1. Nb3Te on InAlP2(110): ML-r2SCAN energy per unit interface area 0.37 J/m^2
2. La6ReO12 (P6_3mc), (11-20) face, from the bulk band edges: ML-r2SCAN valence band maximum below the vacuum level 2.32 eV
3. ZnCdS (Zn fraction 0.8125)/ZnSe heterojunction (substrate: ZnSe(110)): ML-HSE06 with spin–orbit coupling (remark: this method failed a lab check) conduction-band edge of ZnSe above that of Zn0.8125Cd0.1875S 0.18 eV
4. Y2Ga (P-62m), (10-11) face: ML-r2SCAN energy of hydrogen adsorption with the regularized-restored SCAN (r²SCAN) functional -1.24 eV
5. amorphous GeSiOx (Ge:Si = 52:48): ML-r2SCAN+rVV10 (remark: a learned potential made the glass) Young's modulus of elasticity 54 GPa
6. MgY on amorphous ZrO2: ML-r2SCAN (remark: a learned potential made the glass) W_sep (unrelaxed) 3.54 J/m^2
7. TiNiB4 (P6/mmm), (10-12) surface: ML-r2SCAN WF 4.74 eV
8. amorphous Si79Ba21 oxynitride with 59% N: ML-r2SCAN+rVV10 (remark: a learned potential made the glass) Young's modulus of elasticity 110 GPa
9. Ba7Ga3O2 (Cmmm), (010) face: ML-RPBE DFT (RPBE) adsorption energy for H* -0.44 eV
10. NaClO4·H2O (C2/c), (100) face: ML-r2SCAN valence band maximum below the vacuum level 7.86 eV
11. Mo-terminated Mo3Si(001) covered by Bi(0001): ML-r2SCAN+rVV10 (remark: this method failed a lab check) reversible work per unit area to separate the interface into two free surfaces 1.71 J/m^2
12. CuNiHfO4 (P4/nmm): ML-HSE06 estimated electronic band gap 1.84 eV